# Learned estimates of DFT results (not calculations)

| crystal | theory | remark | work of separation W_sep [J m-2] |
|---|---|---|---|
| Pm-3m SrTl(110) on F-43m BAs(110) | ML-r2SCAN+rVV10 | this method failed a lab check | 1.4 |